Neural-network predictions for real and hypothetical materials (not calculations).

## C13H10N4O [P-1], H and O on each other's sites, charge: 0
ML-r2SCAN+rVV10 results
defect formation energy E$_{form}$ of a closely spaced antisite pair: 1.59 eV

## CdDy2O4 [Fd-3m]
ML-DD-RSH-CAM with spin-orbit coupling results
remark: 4f levels left out
predicted bandgap: 5.33 eV

## Hf$_4$CrC$_3$P$_2$ [I4mm]
ML-r2SCAN meta-GGA results
bulk modulus B: 189 GPa

## Co3TaGa2 [Fmm2], (101) surface
ML-r2SCAN meta-GGA results
surface energy γ: 2.14 J m-2

## VCr$_2$Mo$_4$CN$_4$ [P-6m2]
ML-r2SCAN meta-GGA results
ħω_p: 3.09 eV

## CaSb2Si2As2 [R-3m]
ML-HSE06+D3 results
formation energy from the elements: -0.33 eV atom⁻¹

## CsTbCdSe3 [Cmcm], at 300 K
ML-r2SCAN+rVV10 results
κ$_L$ (isotopically pure): 1.30 W m⁻¹ K⁻¹

## Be$_4$Ni$_3$Bi$_5$O$_{16}$ [P-1]
ML-HSE06 hybrid DFT results
formation energy from the elements: -1.54 eV atom⁻¹

## Ca$_2$MnGe$_6$Te$_6$S$_8$ [I-42m]
ML-HSE06 hybrid DFT results
predicted bandgap: 1.34 eV

## Ba$_5$Bi$_2$O$_2$ [P4/mmm], at 300 K
ML-r2SCAN+rVV10 results
κ$_L$ (isotopically pure): 1.10 W m⁻¹ K⁻¹

## MoPd$_2$Ag [P4/mmm]
ML-r2SCAN meta-GGA results
G-modulus: 68 GPa

## Ba$_2$TiO$_4$ [Pnma], Ti interstitial
ML-HSE06 hybrid DFT results
remark: further charges may be stable
trap level E$_t$ − E$_v$ (+/0): 4.91 eV

## CaTi$_2$Br$_6$ [C2/m]
ML-r2SCAN+U+rVV10 results
m$_e$*: 5.6 m_e

## Al(SeH)$_2$Cl·2H$_2$O [C2/c]
ML-r2SCAN+rVV10 results
remark: without LO-TO splitting
highest optical phonon frequency at Γ: 3626 cm-1

## N$_2$H$_4$Cl$_2$Pd [P-1]
ML-r2SCAN+rVV10 results
m$_h$*: 2.48 m_e

## CsRbSc$_6$In$_6$(NO$_2$)$_2$Cl$_{40}$ [Pm]
ML-r2SCAN meta-GGA results
bulk modulus B: 10.2 GPa

## Mo$_2$FeCoB$_2$ [Pmn2$_1$]
ML-r2SCAN meta-GGA results
bulk modulus B: 297 GPa

## Al3Ba on amorphous Al2O3
ML-r2SCAN meta-GGA results
remark: a learned potential made the glass
unrelaxed work of adhesion: 1.37 J m-2

## Ba$_2$Ni$_5$Sn$_3$(010) slab [Ibam]
an ML model of the study of adsorption in HSE06 (starting from r2SCAN's structures) results
energy of hydrogen adsorption with the Heyd–Scuseria–Ernzerhof (HSE06) functional: -0.63 eV

## Ti$_2$AlC(0001)/Rb$_2$CaH$_4$(001) stack
ML-r2SCAN+rVV10 results
remark: this method failed a lab check
work of interfacial separation: 1.12 J m-2

## SnS$_2$N$_4$(10-10) slab [R-3]
ML-r2SCAN meta-GGA results
surface energy γ: 0.33 J m-2

## La$_8$Y$_2$Mg [C2/m]
ML-r2SCAN meta-GGA results
ħω_p: 2.26 eV

## NaZnAs [P4/nmm]
ML-r2SCAN meta-GGA results
formation energy from the elements: -0.55 eV atom⁻¹

## In2GeS4 [Pnma], Ga on Ge's site
ML-HSE06 hybrid DFT results
remark: further charges may be stable
acceptor ionization energy (0/-): 0.85 eV

## NaLi$_2$BO$_3$(20-1) slab [Cm], from the bulk band edges
ML-r2SCAN meta-GGA results
VBM depth below vacuum: 4.73 eV

## P4/nmm NdOCl(001) on F-43m ScPdSb(100)
ML-r2SCAN+rVV10 results
remark: this method failed a lab check
work of interfacial separation: 0.54 J m-2

## HfV$_2$MoO$_{10}$ [Pmn2$_1$], temperature: 300
ML-r2SCAN meta-GGA results
r2SCAN-BTE orientationally averaged lattice thermal conductivity at 300 K in the isotopically pure limit: 1.17 W m⁻¹ K⁻¹

## Nd$_2$Si$_2$O$_7$ [C2/m], Nd vacancy hopping, ion charge: 3, path: the easiest
ML-r2SCAN on a learned potential's paths results
barrier height for migration: 1.48 eV

## amorphous Al$_2$O$_3$ covered by crystalline NbW, interfacial oxygen 7 nm⁻²
ML-r2SCAN meta-GGA results
remark: a learned potential made the glass
unrelaxed work of adhesion: 1.92 J m-2

## TaNiGa [Pnma]
ML-r2SCAN meta-GGA results
bulk modulus B: 204 GPa

## Cs$_2$BeZrTe$_4$(001) slab [C2/c]
ML-r2SCAN+rVV10 results
VBM depth below vacuum: 4.20 eV

## In2AlPS3 [Cm], at 300 K
ML-r2SCAN+rVV10 results
κ$_L$ (isotopically pure): 7.2 W m⁻¹ K⁻¹